Ga<sub>0.79</sub>Ba<sub>0.14</sub>P<sub>0.07</sub>O<sub>1.5</sub> glass by ML-r2SCAN with HSE06's shift (remark: a learned potential made the glass; this method failed a lab check) → predicted Tauc gap 3.88 eV
Mg<sub>3</sub>SiH<sub>6</sub>O<sub>5</sub>F<sub>2</sub> in P312, trigonal by ML-r²SCAN (remark: without LO-TO splitting) → top optical phonon 3686 cm-1
Fr<sub>2</sub>Se in Pnma, orthorhombic by ML-r2SCAN+rVV10 → energy of formation -1.23 eV/atom
Ga2AgH4 in Immm, (011) surface by ML-r²SCAN → surface energy 0.17 J/m2
HoTiGe<sub>3</sub>Bi<sub>3</sub> in I4/mmm, tetragonal, Bi–Ti antisite pair, charge: 0 by ML-r²SCAN → energy to exchange two nearby atoms 1.86 eV
Mo<sub>2</sub>O<sub>4</sub>(P<sub>2</sub>O<sub>7</sub>) in Pnma, orthorhombic, substitutional Au impurity at the Mo site (Au<sub>Mo</sub>) by ML-r2SCAN with HSE06 band edges (remark: further charges may be stable) → transition level above valence band (0/-1) 2.53 eV
BeCaS<sub>2</sub>(001) slab in Pnma, orthorhombic by ML-r2SCAN+rVV10 → surface energy 0.66 J/m2
amorphous Ca48Hf47Zr5 oxide by ML-r2SCAN+rVV10 (remark: a learned potential made the glass) → density 6.27 g/cm³
ScC in Fm-3m, cubic by ML-r2SCAN, quasi-harmonic to first order → mean linear thermal expansion at 300 K by r2SCAN 7.7 10⁻⁶/K
BaLaBS<sub>4</sub>(10-2) slab in P2<sub>1</sub>/m, monoclinic by ML-r2SCAN+rVV10 → surface energy 0.51 J/m2
Si<sub>0.64</sub>Sr<sub>0.24</sub>Y<sub>0.12</sub>O<sub>x</sub>N<sub>y</sub> glass (N/(N+O) = 0.19) by ML-r²SCAN (remark: a learned potential made the glass) → formation energy -2.76 eV/atom
Sr(H<sub>2</sub>SO<sub>4</sub>)(HSO<sub>4</sub>)<sub>2</sub> in P-1, triclinic by ML-r2SCAN+rVV10 → hole mass 18.8 m_e